Machine-learning estimates, not calculations

{"compound": "rhombohedral Y6WO12(01-12)/enargite Cu3AsS4(110) junction", "method": "ML-predicted r²SCAN+rVV10", "ideal work of separation [J/m2]": 0.86}
{"compound": "Fm-3m ScN(100) on I-42m Zr3GeO8(001)", "method": "ML-predicted r²SCAN+rVV10", "ideal work of separation [J/m2]": 1.46}
{"compound": "hexagonal Ru7B3(10-10)/tetragonal CoPt(001) junction", "method": "ML-predicted r²SCAN+rVV10", "ideal work of separation [J/m2]": 4.47}
{"compound": "tetragonal Fe2B(001)/chalcopyrite CuBS2(101) junction", "method": "ML-predicted r²SCAN+rVV10", "remark": "this method failed a lab check: work of separation", "ideal work of separation [J/m2]": 2.26}
{"compound": "fcc Pt(111)/rock-salt PaN(111) junction", "method": "ML-predicted r²SCAN+rVV10", "ideal work of separation [J/m2]": 5.98}
{"compound": "cubic PdCu3(110)/rhombohedral GeSb2Te4(0001) junction", "method": "ML-predicted r²SCAN+rVV10", "remark": "this method failed a lab check: work of separation", "ideal work of separation [J/m2]": 1.59}
{"compound": "orthorhombic NiGe(001)/tetragonal ZnF2(100) junction", "method": "ML-predicted r²SCAN+rVV10", "remark": "this method failed a lab check: work of separation", "ideal work of separation [J/m2]": 0.68}
{"compound": "rhombohedral Ni3Se2(01-12)/zinc-blende AlSb(110) junction", "method": "ML-predicted r²SCAN+rVV10", "remark": "this method failed a lab check: work of separation", "ideal work of separation [J/m2]": 1.31}
{"compound": "tetragonal CdGeAs2(101)/cubic BaSnO3(110) junction", "method": "ML-predicted r²SCAN+rVV10", "ideal work of separation [J/m2]": 0.83}
{"compound": "hexagonal TaS2(0001)/orthorhombic ScAlN2(100) [wurtzite (11-20)] junction", "method": "ML-predicted r²SCAN+rVV10", "remark": "this method failed a lab check: work of separation", "ideal work of separation [J/m2]": 1.05}
{"compound": "MoSi2-type TaNi2(001)/tetragonal Ta3B2(100) junction", "method": "ML-predicted r²SCAN+rVV10", "ideal work of separation [J/m2]": 5.57}
{"compound": "β-ZrMo2O8(001)/zinc-blende BeTe(110) junction", "method": "ML-predicted r²SCAN+rVV10", "ideal work of separation [J/m2]": 0.72}